tetragonal Ta₂Ir₂Au (211) surface [P4/mbm, no. 127]
functional: ML-DFT (PBEsol)
work function φ: 4.7 eV

a-Ga₄₀Si₆₀ (at.%)
functional: ML-r2SCAN+D3
remark: a learned potential made the glass
predicted electronic band gap ignoring tail states: 1.8 eV

tetragonal ordered In₀.₇₅Al₀.₂₅As [I4̄2m, no. 121], Inᵢ
functional: ML-r2SCAN+rVV10 with HSE06 band edges
remark: further charges may be stable
donor level (+/0) above E_v: 1.0 eV

tetragonal La₂Pd₃In₄Sn [P4̄m2, no. 115]
functional: ML-r2SCAN meta-GGA
E_f: -0.7 eV/atom

In0.8125Ga0.1875As/Hg0.1875Zn0.5625Mg0.25Se on In0.55Ga0.45As(001)
functional: ML-HSE06 with spin–orbit coupling
remark: this method failed a lab check
E_v(In₀.₈₁₂₅Ga₀.₁₈₇₅As) - E_v(Hg₀.₁₈₇₅Zn₀.₅₆₂₅Mg₀.₂₅Se): 0.9 eV

monolayer SnS2 on 1T-TaS2
functional: ML-r2SCAN+rVV10 with HSE06 band edges
remark: this method failed a lab check
electron barrier height: 0.4 eV

amorphous Ge33Si6Sb2Se48Te11
functional: ML-HSE06 hybrid DFT
remark: a learned potential made the glass
predicted electronic band gap ignoring tail states: 1.9 eV

a-(B₂O₃)₀.₃₆₁(WO₃)₀.₃₆₇(HfO₂)₀.₂₇₂
functional: ML-r2SCAN with HSE06's shift
remark: a learned potential made the glass; this method failed a lab check
predicted E_Tauc: 4.4 eV